Estimates, from a fitted model

# ML-estimated band gap energy [eV]; ML-estimated bulk modulus B [GPa]; ML-estimated total thermal conductivity [W/m·K]; ML-estimated formation enthalpy [eV/atom]; ML-estimated highest phonon frequency ω_max [cm⁻¹]
SmPtRhO5 = 1.5 186 4.6 -1.80 683
F2AsS2 = 3.0 14.1 1.6 -1.07 612
Mo₀.₂₆Si₀.₇₄S₀.₆Se₁.₄ = 1.5 18.4 2.7 -0.60 611
GdCu4B3O10 = 2.5 105 2.8 -2.04 1302
Br5 C1 La3 = 1.0 32.3 1.0 -1.93 428
Li2MnGeO4 = 3.9 89 4.3 -2.23 787
Rb2LiAs0.8P0.2O4 = 5.3 38.2 1.0 -2.14 981
Sr₃Lu₀.₇Sm₀.₃InS₆ = 2.9 56 0.8 -2.02 351
Fe1 S10 Sb2 Y4 = 1.0 62 1.1 -1.52 370
Al4 Ca1 Se7 = 3.4 35.8 1.1 -1.30 426
Eu3Se2NO11 = 2.7 75 2.5 -2.10 1038
Al0.1In0.9Sb = 0.40 47.9 4.9 -0.16 282
Tl2InAlSe4 = 1.6 26.9 0.47 -0.69 371
Ca1 Ge1 O5 Se1 = 4.9 72 3.0 -2.02 849
Ca₀.₉₈Sr₀.₀₂Al₂S₄ = 4.7 45.4 2.5 -1.68 506
Fe1 Nb1 O6 Sr2 = 2.1 165 3.4 -2.91 809
Cl2 O6 Zn1 (Pbca) = 7.0 21.6 1.7 -0.42 1119
Cs₂SnBr₁.₉Cl₄.₁ = 3.8 10.5 0.63 -1.70 299
C2 Li1 O6 Tb1 = 6.3 85 2.6 -2.41 1486
Ge2 Sb3 Se11 Zn1 = 1.3 26.6 0.8 -0.33 292
Fe3 O5 Ti1 = 1.2 145 3.2 -2.07 674
Ca1 Cs1 P1 Se4 = 2.7 17.7 0.9 -1.15 458
CsSNO2 = 4.9 14.4 1.1 -1.16 1439
Cu₀.₅₅Ga₀.₅Ge₀.₅S₂ = 2.5 56 2.6 -0.63 394